the interface of LaYO3 with BaSnxTi1−xO3 (x = 0.25), (001) orientation, at the in-plane lattice constant of NdScO3 was studied in an ML model of a dielectric-dependent hybrid with spin–orbit coupling (remark: this method failed a lab check), where its valence band offset ΔE_v (positive if lower in BaSn0.25Ti0.75O3) equals -0.1 eV. monoclinic LiLaAs2O7 (#5) (for T = 300 K) was studied in ML-DFT-r2SCAN, where its lattice contribution to thermal conductivity in the isotopically pure limit equals 2.2 W/m·K. Within ML-r2SCAN+rVV10, tetragonal LiGaSnSe4 (#82) (for T = 300 K) is found to have a lattice contribution to thermal conductivity in the isotopically pure limit of 4 W/m·K. melt-quenched amorphous La–Si–Zr–O–N (19.3 at.% La, 16.2 at.% Si, 2.3 at.% Zr, 54.7 at.% O and 7.5 at.% N) was studied in ML-r2SCAN+rVV10 (remark: a learned potential made the glass), where its density equals 5.0 g/cm^3. Within ML-r2SCAN with HSE06 band edges, the GaN(000-1)/YZn12 interface (remark: this method failed a lab check) is found to have an n-SBH of 1.3 eV. A neutral selenium vacancy in cubic CaSe (calcium selenide) (#225) (Se-rich) was studied in ML-DFT-HSE06, where its defect formation enthalpy ΔH_f equals 5.1 eV. Within ML-HSE06 with spin–orbit coupling, the interface of InxGa1−xSb (x = 0.375) with In0.5Al0.375Ga0.125As, (110) orientation, at the in-plane lattice constant of GaSb (remark: this method failed a lab check) is found to have a conduction band offset ΔE_c (positive if lower in In0.375Ga0.625Sb) of -0.6 eV. Within ML-DFT-HSE06, orthorhombic ScMoSbO6 (#61) is found to have a predicted band-gap energy of 3.6 eV. Within ML-r2SCAN, quasi-harmonic to first order, RbRaAs (F-43m) is found to have a r2SCAN-calculated average linear thermal expansivity at T = 300 K of 19 10⁻⁶/K. the a-Al0.9Hf0.1O1.55/InP interface was studied in ML-r2SCAN with hybrid band edges (remark: a learned potential made the glass; this method failed a lab check), where its electron tunneling barrier equals 2.9 eV. hexagonal Ra2Th2P3N (#194) was studied in ML-DFT-r2SCAN, where its CBM effective mass equals 0.4 m_e. Within ML-r2SCAN with HSE06 band edges, the F-terminated diamond(110)/LaPt2 interface (remark: this method failed a lab check) is found to have an n-SBH of 0.6 eV.